Surrogate-model predictions

A complex of a substitutional lutetium impurity at the hafnium site and a hafnium monovacancy (Lu_Hf–V_Hf) in baddeleyite-type HfO2 was studied in estimated HSE06, where its complex binding energy (isolated defects minus complex) for neutral defects equals 0.87 eV. A complex of the cobalt interstitial and the manganese interstitial (Co_i–Mn_i) in diamond (C) was studied in ML-predicted HSE06 (remark: shallow levels aren't counted), where its (+1/0) charge transition level above the VBM equals 3.43 eV. Within estimated HSE06, a complex of a substitutional strontium impurity at the silicon site and an oxygen monovacancy (Sr_Si–V_O) in α-quartz SiO2 is found to have a complex binding energy (isolated defects minus complex) for neutral defects of 5.84 eV. A complex of a substitutional calcium impurity at the hafnium site and a zirconium monovacancy (Ca_Hf–V_Zr) in ordered Hf0.5Zr0.5O2 (Pc) (ordered alloy structure) was studied in estimated HSE06, where its complex binding energy (isolated defects minus complex) for Ca_Hf^{-2} + V_Zr^{0} -> (Ca_Hf–V_Zr)^{-2} equals 0.81 eV. Within surrogate HSE06, a complex of a substitutional arsenic impurity at the nitrogen site and a silicon monovacancy (As_N–V_Si) in Si2N2O (Cmc21) (remark: shallow levels aren't counted) is found to have a (+2/+1) charge transition level below the CBM of 5.61 eV. A complex of a substitutional manganese impurity at the zirconium site and an oxygen monovacancy (Mn_Zr–V_O) in m-ZrO2 was studied in surrogate HSE06, where its complex binding energy (isolated defects minus complex) for Mn_Zr^{+2} + V_O^{+2} -> (Mn_Zr–V_O)^{+4} equals -0.3 eV. A complex of a substitutional arsenic impurity at the nitrogen site and the manganese interstitial (As_N–Mn_i) in wurtzite AlN was studied in surrogate HSE06 (remark: shallow levels aren't counted), where its (+1/0) charge transition level above the VBM equals 3.46 eV. Al on In's site next to Be on In's site in bixbyite In2O3 (Ia-3) was studied in surrogate HSE06, where its complex binding energy (isolated defects minus complex) for neutral defects equals 0.15 eV. Interstitial zinc diffusion in ZrSiO4 (I41/amd) (zircon-type, net charge 0) was studied in estimated r2SCAN, where its migration barrier equals 0.14 eV. Within surrogate r2SCAN, interstitial molybdenum diffusion in TiO2 (I41/amd) (anatase, triply positive) is found to have a migration barrier of 1.57 eV. A complex of a substitutional manganese impurity at the molybdenum site and the iron interstitial (Mn_Mo–Fe_i) in 2H-MoS2 (P63/mmc) was studied in ML-estimated HSE06, where its complex binding energy (isolated defects minus complex) for EF = Ev + Eg/2 equals 0.8 eV. Within ML-predicted HSE06, a complex of a substitutional chromium impurity and the oxygen interstitial (Cr_Si–O_i) in c-Si (remark: shallow levels aren't counted) is found to have a (+1/0) charge transition level above the VBM of 0.52 eV. Within ML-predicted HSE06, a complex of a substitutional molybdenum impurity at the gallium site and a substitutional phosphorus impurity at the oxygen site (Mo_Ga–P_O) in beta-Ga2O3 (C2/m) is found to have a complex binding energy (isolated defects minus complex) for n-type limit, EF = Ec of 0.33 eV. Within ML-predicted HSE06, C on Sn's site next to Cl on O's site in rutile SnO2 (P42/mnm) (remark: shallow levels aren't counted) is found to have a (+3/+2) charge transition level above the VBM of 0.26 eV. A complex of a substitutional oxygen impurity at the carbon site and the cobalt interstitial (O_C–Co_i) in 3C-SiC was studied in estimated HSE06, where its complex binding energy (isolated defects minus complex) for O_C^{+1} + Co_i^{+1} -> (O_C–Co_i)^{+2} equals 0.01 eV. Within estimated r2SCAN, interstitial iron diffusion in ZnTe (F-43m) (zinc-blende, net charge 0) is found to have a migration barrier of 0.51 eV. Within estimated HSE06, a complex of a substitutional barium impurity at the germanium site and a germanium monovacancy (Ba_Ge–V_Ge) in alpha-quartz GeO2 is found to have a complex binding energy (isolated defects minus complex) for EF = Ev + Eg/2 of 3.65 eV. A complex of a substitutional silver impurity at the aluminum site and a substitutional zinc impurity at the aluminum site (Ag_Al–Zn_Al) in sapphire (Al2O3) was studied in ML-HSE06 (remark: shallow levels aren't counted), where its (+2/+1) charge transition level above the VBM equals 0.06 eV. A complex of a substitutional cadmium impurity at the silicon site and a substitutional tin impurity at the silicon site (Cd_Si–Sn_Si) in β-Si3N4 (P63/m) was studied in ML-HSE06, where its complex binding energy (isolated defects minus complex) for EF = Ev + Eg/2 equals -0.09 eV. A complex of a substitutional copper impurity at the tungsten site and the nitrogen interstitial (Cu_W–N_i) in 2H-WSe2 (P63/mmc) was studied in ML-HSE06 (remark: shallow levels aren't counted), where its (-1/-2) charge transition level above the VBM equals 1.33 eV. A complex of a substitutional iodine impurity at the oxygen site and a substitutional silicon impurity at the lanthanum site (I_O–Si_La) in hexagonal La2O3 was studied in estimated HSE06 (remark: shallow levels aren't counted), where its (+2/0) charge transition level above the VBM equals 4.46 eV. Within ML-predicted HSE06, a complex of the hydrogen interstitial and the manganese interstitial (H_i–Mn_i) in zincite (ZnO) (remark: shallow levels aren't counted) is found to have a (+3/+2) charge transition level above the VBM of 0.99 eV.